These calculated values have been blurred a little, so none is exact.

For C on P's site next to Se on P's site in zinc-blende InP (F-43m), the energy of the lowest-lying structure found with net charge 0 and pair distance 5.91 Å, referenced to the closest pair expected from approximate r2SCAN is about 0.26 eV.
At the approximate r2SCAN level, the ε(1+/0) − E<sub>v</sub> for Si<sub>Al</sub>–V<sub>La</sub> in rhombohedral LaAlO<sub>3</sub> (R-3c) (remark: the host may rearrange around Si_Al–v_La(+1); the host may rearrange around Si_Al–v_La(0)) is 0.2 eV.
Q: What is the approximate HSE06 ε(1+/0) − E<sub>v</sub> for B<sub>C</sub>–Ge<sub>C</sub> in cubic diamond (C)? A: about 0.38 eV.
For the ε(2-/3-) − E<sub>v</sub> for Al<sub>Hf</sub>–Ti<sub>Hf</sub> in HfZrO<sub>4</sub> (Pc, ordered mixed crystal) (remark: Al_Hf–Ti_Hf can rearrange into a lower defect), the approximate r2SCAN value is 4.7 eV.
Here the migration barrier for 3D percolation for Fe<sub>i</sub> diffusion in GaSb (+1 charge state, unpaired electrons: 3) (remark: The search reached its limit of time before it had tried every likely hop, so a lower path is likelier than usual; The lowest form's or the saddle's largest moves, in the smaller cell and then in HSE06, add up to over 0.8 Å, so HSE06's value is less sure) is given by approximate r2SCAN as about 0.7 eV.
We report the approximate r2SCAN binding energy of the complex (> 0 is attractive) for (La<sub>Hf</sub>-Ti<sub>Hf</sub>)<sup>1-</sup> from La<sub>Hf</sub><sup>1-</sup> + Ti<sub>Hf</sub><sup>0</sup> for La on Hf's site next to Ti on Hf's site in HfSiO4 (I41/amd) as about 0.11 eV.
Applied to an interfacial Ga_Ge or Ga_Si defect in the Ge/Si(110) heterostructure (at a coverage of 1.59 × 10¹⁴ atoms cm⁻²), approximate HSE06 gives the impurity energy at the interface relative to the Si interior as -0.54 eV.
The value we adopt for the approximate HSE06 binding energy of the complex (> 0 is attractive) for neutral pair from neutral constituents of P on Ge's site next to interstitial O in diamond-cubic Ge (Fd-3m) is about 1.13 eV.
Entry for a substitutional Sn impurity (Al or Ga site) at the AlN/GaN(0001) interface (at a coverage of 2.85 × 10¹⁴ atoms cm⁻²): approximate r2SCAN energy to transfer the dopant from the GaN interior to the interface = about 0.1 eV.
The approximate r2SCAN number for the binding energy of the complex (> 0 is attractive) for (W<sub>Hf</sub>-V<sub>O</sub>)<sup>4-</sup> from W<sub>Hf</sub><sup>3-</sup> + V<sub>O</sub><sup>1-</sup> of W<sub>Hf</sub>–V<sub>O</sub> in HfZrO<sub>4</sub> (Pc, ordered mixed crystal) (remark: some electrons of W_Hf–v_O(-4) may be the host's own; some electrons of W_Hf(-3) may be the host's own) is about 1.3 eV.
